Please note that all values here are machine-learned estimates of the indicated method's results, not actual calculations or measurements. Some random noise has been added.

At the ML-predicted DFT-r2SCAN level, the film-substrate work of separation (including relaxation, with the impurity remaining on the surface where it is more stable) for a film of La(111) on Hf-terminated HfB2(0001) with Si at 9.2 atoms per nm² at the interface (remark: not checked against measurements) is about 3.1 J m⁻².
The entry for the Ga(010)/NiSi2(110) boundary decorated with F at an areal density of 13.7 nm^-2 (remark: not checked against measurements) records the ML-predicted DFT-r2SCAN relaxed separation energy per unit area as 0.2 J m⁻².
Q: What is the ML-predicted DFT-r2SCAN work of separation (relaxed, with the impurity staying on whichever surface gives the lower energy) for Au(001) in contact with Y2SiO5(-111) across an interface containing 2.6e14 F atoms per square centimetre (remark: not checked against measurements)? A: about 1.2 J m⁻².
The work of separation after relaxation that ML-predicted DFT-r2SCAN assigns to Au(111) on Ta-terminated Ta2N(0001) with 11.4 atoms of N per square nanometre where the two meet (remark: not checked against measurements) is 0.6 J m⁻².
Here the relaxed work of separation (cost per unit area of detaching the film, with the impurity on the more favourable face) for Ag(001) in contact with Ta-terminated Ta2AlC(0001) across an interface containing a sheet density of 5.1e14 N atoms per cm² (remark: this method has passed no lab check, and failed one on pairs that react) is given by ML-predicted r2SCAN+rVV10 as about 1.9 J m⁻².
The ML-predicted r2SCAN+rVV10 functional places the work of separation after relaxation for CoSi(110) coated with Au(111), with 7.4 atoms/nm² of H at the boundary (remark: this method has passed no lab check, and failed one on pairs that react) at 1.6 J m⁻².
Note that the ML-predicted DFT-r2SCAN impurity-modified work of separation for Ir(111) on Sr2TiO4(001) with Cl at a coverage of 2/3 ML between them (remark: not checked against measurements) is about 0.6 J m⁻².
As for an interface holding 12.8 atoms of Mn per square nanometre between Pb(001) and LaB6(111) (remark: not checked against measurements), the work of separation with ML-predicted DFT-r2SCAN comes out at 2.1 J m⁻².
As for the Ta(110)/ZrN(001) boundary decorated with F impurities at 5.7e14 cm⁻² (remark: not checked against measurements), the work of separation with ML-predicted DFT-r2SCAN comes out at 1.1 J m⁻².
Question: For the W(110)/rock salt-structured TaN(001) boundary decorated with S at an areal density of 9.4 nm^-2 (remark: not checked against measurements), what is the work of separation (relaxed, with the impurity staying on whichever surface gives the lower energy) in ML-predicted DFT-r2SCAN? Answer: about 0.96 J m⁻².
If ML-predicted r2SCAN+rVV10 is used for a film of Mo(110) on NbC(001) with F at 7.0 atoms per nm² at the interface (remark: this method has passed no lab check, and failed one on pairs that react), the resulting relaxed interfacial work of separation is 1.0 J m⁻².
Checked the ML-predicted DFT-r2SCAN relaxed work of separation (cost per unit area of detaching the film, with the impurity on the more favourable face) for the NiAl(110)/YF3(010) interface with 0.38 ML of C (remark: not checked against measurements) and got 0.31 J m⁻².
For Pt(001) deposited over a sheet density of 9.8e14 O atoms per cm² on LiNbO3(11-20) (remark: this method failed a lab check: a work of adhesion's change between two substrates), ML-predicted r2SCAN+rVV10 gives the work of separation after relaxation as about 1.1 J m⁻².
With the ML-predicted DFT-r2SCAN functional, the interfacial work of separation for Mo(110) on SrO-terminated SrTiO3(001) with 4.9 O atoms per square nanometre between them (remark: not checked against measurements) works out to 0.7 J m⁻².
Next is Cr(110) in contact with Ta2C(0001) across an interface containing O at 10.9 atoms per nm² (remark: not checked against measurements), where ML-predicted DFT-r2SCAN puts the relaxed interfacial work of separation at 1.86 J m⁻².
